All values below are estimates from a machine-learned model of what the named method would give, not calculations or measurements. Some random noise has been added.

The estimated r2SCAN segregation energy (final minus initial energy as the dopant leaves the semiconductor interior for the best interface site) for Be on the Si sublattice placed at the CoSi (FeSi type)-on-Si(111) interface (remark: an idealized interface) is -2.46 eV.
As for Hf2Au (relaxed from COD 1510176) on Si(110) with the F interstitial at the interface (remark: an idealized interface), the segregation energy (best interface site versus semiconductor bulk, negative values favour pile-up) with estimated r2SCAN comes out at -2.3 eV.
At the estimated r2SCAN level, the interface segregation energy (referenced to the dopant inside the semiconductor, negative if the best interface site attracts it) for Al substituting for Ge at the interface of Zr (hcp) on Ge(001) (remark: an idealized interface) is about -0.7 eV.
With exchange and correlation described by estimated r2SCAN, the dopant segregation energy (best interface site relative to the semiconductor interior, negative if the interface is preferred) for the In/Si(110) heterointerface hosting substitutional Sn (remark: an idealized interface) is -0.8 eV.
In the estimated r2SCAN description of Se on the Si sublattice placed at the TaS2-on-Si(001) interface (remark: an idealized interface), the interface segregation energy (lowest-energy interface site minus semiconductor bulk site) is -1.09 eV.
The value we adopt for the estimated r2SCAN best-site segregation energy (interface minus semiconductor interior) of the Fe_i defect at the buried interface of V3Pt-covered Si(111) (remark: an idealized interface) is -2.4 eV.
